# A fitted model's guesses for known or invented materials (not calculations)

monolayer BiOBr on Cd(0001); ML-r2SCAN+rVV10; unrelaxed interfacial cleavage energy: 0.33 J/m^2
Cd (10$\bar{1}$0)/1L-h-BN; ML-r2SCAN+rVV10; unrelaxed interfacial cleavage energy: 0.31 J/m^2
IrTe$_2$/1L-SnO; ML-r2SCAN+rVV10; unrelaxed interfacial cleavage energy: 0.32 J/m^2
monolayer MoSe2 on NbSe2; ML-r2SCAN+rVV10; unrelaxed interfacial cleavage energy: 0.32 J/m^2
AuAl$_2$ (111)/1L-PtS$_2$; ML-r2SCAN+rVV10; unrelaxed interfacial cleavage energy: 1.14 J/m^2
Sc (10$\bar{1}$0)/1L-PtSe$_2$; ML-r2SCAN+rVV10; unrelaxed interfacial cleavage energy: 5.25 J/m^2
Ta$_2$Se/1L-MoSe$_2$; ML-r2SCAN+rVV10; unrelaxed interfacial cleavage energy: 0.35 J/m^2
VN (100)/1L-MoS$_2$; ML-r2SCAN+rVV10; unrelaxed interfacial cleavage energy: 0.68 J/m^2
Au (100)/1L-SnO; ML-r2SCAN+rVV10; unrelaxed interfacial cleavage energy: 1.31 J/m^2
Ti$_3$C$_2$Cl$_2$/1L-WS$_2$; ML-r2SCAN+rVV10; unrelaxed interfacial cleavage energy: 0.29 J/m^2
Td-WTe$_2$/1L-PdSe$_2$; ML-r2SCAN+rVV10; unrelaxed interfacial cleavage energy: 0.28 J/m^2
monolayer arsenene on ZrN(100); ML-r2SCAN+rVV10; unrelaxed interfacial cleavage energy: 1.34 J/m^2
ZrSiTe/1L-SnSe$_2$; ML-r2SCAN+rVV10; unrelaxed interfacial cleavage energy: 0.26 J/m^2
Ir (110)/1L-MoSSe (Se side down); ML-r2SCAN+rVV10; unrelaxed interfacial cleavage energy: 1.68 J/m^2
TiN (110)/1L-GaS; ML-r2SCAN+rVV10; unrelaxed interfacial cleavage energy: 1.87 J/m^2
monolayer SnS2 on CuZn(110); ML-r2SCAN+rVV10; unrelaxed interfacial cleavage energy: 4.73 J/m^2
Sc (10$\bar{1}$0)/1L-HfSe$_2$; ML-r2SCAN+rVV10; unrelaxed interfacial cleavage energy: 2.23 J/m^2
NiSi$_2$ (111)/1L-PtS$_2$; ML-r2SCAN+rVV10; unrelaxed interfacial cleavage energy: 0.73 J/m^2
monolayer MoS2 on TiSe2; ML-r2SCAN+rVV10; unrelaxed interfacial cleavage energy: 0.28 J/m^2
Al (110)/1L-SnS; ML-r2SCAN+rVV10; unrelaxed interfacial cleavage energy: 0.94 J/m^2
monolayer PtTe2 on Os(10-10); ML-r2SCAN+rVV10; unrelaxed interfacial cleavage energy: 2.29 J/m^2
AuAl$_2$ (111)/1L-SnSe; ML-r2SCAN+rVV10; unrelaxed interfacial cleavage energy: 1.16 J/m^2
monolayer BiOCl on Sn(101); ML-r2SCAN+rVV10; unrelaxed interfacial cleavage energy: 0.25 J/m^2
AuAl$_2$ (111)/1L-WSSe (Se side down); ML-r2SCAN+rVV10; unrelaxed interfacial cleavage energy: 0.48 J/m^2